{"compound": "Zn", "space_group": "Fm-3m", "system": "dilute Mn solute", "method": "ML-r2SCAN meta-GGA", "heat of solution with respect to the pure elemental solute [eV]": -0.03}
{"compound": "amorphous Ge–Si–Te (13 at.% Ge, 5 at.% Si and 82 at.% Te)", "method": "ML-r²SCAN+D3", "remark": "a learned potential made the glass", "ΔE_form [eV per atom]": 0.08}
{"compound": "Hf4MoN4", "space_group": "I4/m", "method": "ML-r2SCAN meta-GGA", "unscreened plasma frequency [eV]": 3.52}
{"compound": "amorphous Ga40H44N16 at 1.821 g/cm³", "method": "ML-r²SCAN+rVV10", "remark": "a learned potential made the glass", "E [GPa]": 66}